The following values are all machine-learning estimates of the named functional's results, rather than calculations or measurements. Some random noise has been added.

According to ML-estimated r2SCAN, the segregation energy (best interface site versus semiconductor bulk, negative values favour pile-up) for the WGe2 (MoSi2 type)/Si(111) interface with Be on a host lattice site (remark: an idealized interface) equals -2.15 eV.
As for Ta(110) on MoSi2(001) (molybdenum disilicide structure) with 10.9 C atoms per square nanometre between them (remark: this method has passed no lab check, and failed one on pairs that react), the relaxed adhesion energy (work per area to split the interface, minimized over which surface keeps the impurity) with ML-estimated r2SCAN+rVV10 comes out at 2.3 J/m².
For a system consisting of a complex of an extra Na atom between lattice sites and Zr on the Ge sublattice at nearest-neighbour separation in SiGe (F-43m) (remark: all defects neutral), the ML-estimated HSE06 defect-pair binding energy is 1.1 eV.
Evaluating the segregation energy per dopant atom for an extra C atom between lattice sites at the interface of Si(111) with an overlayer of La (remark: an idealized interface) with ML-estimated r2SCAN gives -2.75 eV.
For the In(101)/ζ-Fe2N-type Mo2C(111) junction incorporating 3.1 atoms/nm² of H (remark: not checked against measurements), the interfacial work of separation expected from ML-estimated r2SCAN is 1.7 J/m².
System: the nearest-neighbour pair of interstitial Fe and P on the Ge sublattice in germanium; functional: ML-estimated HSE06; binding energy (separated minus paired, all defects neutral): 0.9 eV.
Next is Fe(110) on Pt-ended delafossite-type PtCoO2(0001) with 10.2 atoms/nm² of Cl trapped beneath the film (remark: this method has passed no lab check, and failed one on pairs that react), where ML-estimated r2SCAN+rVV10 puts the work of separation (relaxed separated slabs minus the joined interface, per unit area, with the impurity on its preferred side) at about 1.7 J/m².
For an overlayer of Ni(111) on ZrO2(101) (tetragonal zirconia structure) with a sheet density of 1.3e15 H atoms per cm² at the buried interface (remark: this method failed a lab check: a work of adhesion's change between two substrates), ML-estimated r2SCAN+rVV10 gives the work of separation (relaxed, with the impurity staying on whichever surface gives the lower energy) as 0.52 J/m2.
Within the ML-estimated HSE06 approximation, the defect-pair binding energy for the first-neighbour pair formed by one Ag atom in an interstitial position and an empty Ga lattice site in zinc-blende GaSb (remark: all defects neutral) takes the value 2.4 eV.
For a single Pt interstitial at the plane of contact between Pd and Si(111) (remark: an idealized interface), the interface segregation energy (referenced to the dopant inside the semiconductor, negative if the best interface site attracts it) at the ML-estimated r2SCAN level of theory is -1.94 eV.
For the CuAu(101)-on-rock salt-type TaN(110) interface carrying 6.1 atoms/nm² of H (remark: this method has passed no lab check, and failed one on pairs that react), the relaxed separation work expected from ML-estimated r2SCAN+rVV10 is 1.3 J/m².
Note on ZnSe with one As atom in place of a host Se atom sitting right next to the Sc_i defect: pair binding energy (neutral charge states, negative if unbound) with ML-estimated HSE06 is 3.0 eV.
Note on a single Pt interstitial where PtSn meets Si(111) (remark: an idealized interface): dopant segregation energy (best interface site relative to the semiconductor interior, negative if the interface is preferred) with ML-estimated r2SCAN is -1.5 eV.
The ML-estimated r2SCAN number for the interfacial segregation energy of a single Ta interstitial at the Sn/Si(111) interface (remark: an idealized interface) is -1.8 eV.
